Estimated by a model fitted to DFT

SiC (space group F-43m, #216), diffusion of the I(Si)-V(Si) complex, 3C, -1 charge state | ML-estimated HSE06 | migration barrier 4.61 eV